ML-r2SCAN+rVV10 with HSE06 band edges predicts that the 1L antimonene/Ir (111) interface (remark: this method failed a lab check) has a Schottky barrier height for electrons of 0.98 eV.